1. BaMoO₄ (barium molybdate(VI)) (I4₁/a): ML-r²SCAN r2SCAN electronic dielectric constant 3.4
2. Ti₃Rh₄Au (R-3m), (01-18) surface: ML-RPBE S adsorption energy (RPBE) -2.3 eV
3. cubic SrPd₂(110)/cubic BaO(100): ML-r2SCAN+rVV10 (remark: this method failed a lab check) work of separation W_sep 1.1 J m⁻²
4. TaTlRuSe₅ (I4/mmm): ML-HSE predicted Eg 0.0 eV